{"formula": "AcPt2Al", "sg": "Pnma", "xc": "ML-DFT (PBEsol)", "shear modulus [GPa]": 30}
{"formula": "CaLaCuTe2", "sg": "C2/m", "xc": "ML-DFT (r2SCAN)", "shear modulus [GPa]": 24}
{"formula": "Ba3CrN4", "sg": "P-43m", "xc": "ML-DFT (r2SCAN)", "shear modulus [GPa]": 19}
{"formula": "MgSc4Zn4Si3Ag3Au", "sg": "Pmm2", "xc": "ML-DFT (r2SCAN)", "shear modulus [GPa]": 47}